Machine-learning estimates (not calculations)

[ML-r2SCAN+rVV10] Ba5O4S in Immm, no. 71: incompressibility K = 64 GPa
[ML-r²SCAN] Ba3Sr2Ca in Cmmm, no. 65: incompressibility K = 10 GPa
[ML-r²SCAN] Ce7Ge4Rh9Pb2 in R-3, no. 148: incompressibility K = 95 GPa
[ML-r²SCAN] KPd6Se2 in P4/mmm, no. 123: incompressibility K = 64 GPa